Predictions of a model fitted to DFT for known or invented materials (not simulated directly):

Within ML-r2SCAN, Li5BiO (P4/nmm) is found to have an incompressibility of 38.7 GPa.
Pb2V3O9 (P1) was studied in ML-r2SCAN+U, where its valence-band hole effective mass equals 12.5 m_0.